Nb6IrAl in Pm-3
functional: ML-r2SCAN
predicted Eg: 0.0 eV

In2B3 in P4/mmm
functional: ML-r2SCAN
resistivity ρ at 300 K: 8 uOhm cm

amorphous silver-indium-arsenic-antimony (65 at.% Ag, 14 at.% In, 8 at.% As and 13 at.% Sb)
functional: ML-r2SCAN
remark: a learned potential made the glass
low-frequency dielectric constant: 22

monoclinic MnAgIr₆Ru₂₄ in Pm
functional: ML-r2SCAN
formation energy per atom: 0.0 eV/atom

monoclinic magnesium metasilicate (MgSiO₃) in C2/c, H in an interstitial position (Hᵢ), in the growth regime where the defect forms most readily
functional: ML-r2SCAN with HSE06 band edges
remark: further charges may be stable
E_form (EF at midgap): 1.4 eV

amorphous Ta₁₆.₉Si₁₆.₃O₅₀.₈N₁₆
functional: ML-HSE06
remark: a learned potential made the glass
predicted Eg (with band tails): 3.4 eV

orthorhombic BaSc₂Mg₄ in Immm
functional: ML-r2SCAN
shear modulus: 16 GPa

InₓGa₁₋ₓAs (x = 0.375)–In₀.₅Ga₀.₅As₀.₃₁₂₅P₀.₆₈₇₅ heterointerface on InP(001)
functional: ML-HSE06 + spin-orbit coupling
remark: this method failed a lab check
valence band discontinuity ΔEv (positive if higher in In₀.₃₇₅Ga₀.₆₂₅As): 0.2 eV

hexagonal silicon (Si) in P6₃/mmc, substitutional In impurity (InSi)
functional: ML-HSE06
remark: further charges may be stable
(−/0) level relative to the valence band maximum: 0.0 eV

Y2Mg3Ag2 in Pbca
functional: ML-r2SCAN
bulk modulus B: 55 GPa

(101̄) monoclinic Ca₂MnCrO₆ surface in P2₁/c
functional: ML-r2SCAN
ionization potential (IP): 5.5 eV

(110) triclinic C₁₂H₁₁N₃OS surface in P1̄, from the bulk band edges
functional: ML-HSE06
ionization potential (IP): 5.8 eV

P63/mmc InSe(0001) on Immm K2PtS2(011)
functional: ML-r2SCAN+rVV10 with HSE06 band edges
valence band discontinuity ΔEv (positive if higher in InSe): -0.9 eV

Sc(0001) on WSi2(110) (molybdenum disilicide structure)
functional: ML-r2SCAN+rVV10
remark: this method failed a lab check
ideal work of separation: 3.9 J m-2

monoclinic V₂Si₂O₅(TeO₃) in Cm
functional: ML-r2SCAN+U
shear modulus: 24 GPa

Si3O in R-3c
functional: ML-r2SCAN
Drude plasma energy ħΩ_p: 1.2 eV

monoclinic K₂BaSrSi₄O₁₃ in P2/c
functional: ML-r2SCAN
orientation-averaged linear expansion coefficient α(300 K): 11 ×10⁻⁶ K⁻¹

(111) orthorhombic Ti₂NbB₂ surface in Cmmm
functional: ML-r2SCAN
work function Φ: 4.2 eV

film of cobalt(0001) on silica(001) (α-cristobalite structure)
functional: ML-r2SCAN+rVV10 with HSE06 band edges
Schottky barrier height for electrons: 3.4 eV

monoclinic LaSc₃O₆ in P2₁/m, Ni in an interstitial position (Niᵢ)
functional: an ML model of the study of a defect (r2SCAN, against HSE06's band edges)
remark: further charges may be stable
defect formation energy at mid-gap under the most favorable growth conditions: 1.7 eV

Ti in P63/mmc, dilute Mo solute
functional: ML-r2SCAN
solution energy relative to the elemental solute: 0.6 eV

triclinic Mn₂Zn₄In₂O₁₁ in P1
functional: ML-r2SCAN, quasi-harmonic to first order
αV/3 at 300 K (r2SCAN): 7 ×10⁻⁶ K⁻¹

amorphous gallium-germanium-selenium (19 at.% Ga, 15 at.% Ge and 66 at.% Se)
functional: ML-r2SCAN+rVV10
remark: a learned potential made the glass
formation energy: -0.4 eV/atom

(101̄1) hexagonal Hf₃Mo₂Cu₃ surface in P6₃/mcm
functional: ML-r2SCAN
work function Φ: 3.8 eV